Machine-learning estimates, not calculations

HfO2 (space group Pca21), nearest-neighbor pair of strontium in place of one hafnium atom and silicon substituting for oxygen by estimated HSE06 (remark: shallow levels aren't counted) → position of the -3/-4 level above the VBM 3.98 eV